# Properties predicted by machine learning for real and hypothetical materials

Bi0.57Si0.31W0.12O1.84 glass by ML-r2SCAN+rVV10 (remark: a learned potential made the glass) -> elastic modulus 50.3 GPa
Te0.52Si0.38Sb0.1 glass by ML-r2SCAN+rVV10 (remark: a learned potential made the glass) -> elastic modulus 23.5 GPa